- AmBaLaNiO₅ (Fmmm, orthorhombic): ML-r2SCAN predicted band gap 0.27 eV
- La₃Ru₃Zn₈ (Immm, orthorhombic): ML-r2SCAN predicted band gap 0.00 eV